Neural-network predictions for known or invented materials:

formula & symmetry & system & method & remark & result \\
\hline
C$_{23}$H$_{12}$OS$_2$ (20$\bar{1}$) & C2, no. 5 & from the bulk band edges & ML-DFT (r2SCAN) & - & IP 4.99 eV \\
BaTi$_{0.75}$Hf$_{0.25}$O$_3$–Ba$_{0.5}$Pb$_{0.5}$Hf$_{0.5}$Ti$_{0.5}$O$_3$ heterointerface (substrate: PbSnO$_3$(001)) & - & - & an ML model of a dielectric-dependent hybrid + SOC & this method failed a lab check & valence-band edge of BaHf$_{0.25}$Ti$_{0.75}$O$_3$ above that of Ba$_{0.5}$Pb$_{0.5}$Hf$_{0.5}$Ti$_{0.5}$O$_3$ -0.48 eV \\